Rough figures, taken from calculations and perturbed at random

When the aluminum-zirconium pair (Al$_\text{Hf}$–Zr$_\text{Hf}$) in baddeleyite-type hafnia is calculated with approximate HSE06 (remark: the host may rearrange around Al_Hf–Zr_Hf(+1); the host may rearrange around Al_Hf(+1)), the pair binding energy (energy cost of separating the pair) for Al$_\text{Hf}^{+}$ + Zr$_\text{Hf}^{0}$ → (Al$_\text{Hf}$–Zr$_\text{Hf}$)$^{+}$ is -0.23 eV.